According to ML-r²SCAN, quasi-harmonic to first order, BiSb2Ir6O18 (P63mc) has a direction-averaged linear expansion coefficient αL(300 K) computed with the r2SCAN functional of 5.1 ppm/K.
According to ML-r²SCAN+rVV10, InGaAsN (C2/m) has an average linear thermal expansion coefficient at 300 K of 5.2 ppm/K.